Surrogate-model predictions

{"compound": "cubic ScAs(100)/tetragonal Sr2ZnN2(110)", "method": "estimated r²SCAN+rVV10", "remark": "this method failed a lab check: work of separation", "work of separation [J/m²]": 1.05}
{"compound": "Cr(110) on Co-ended CoSi(111) (FeSi structure)", "method": "estimated r²SCAN+rVV10", "remark": "this method has passed no lab check, and failed one on pairs that react", "work of separation [J/m²]": 3.76}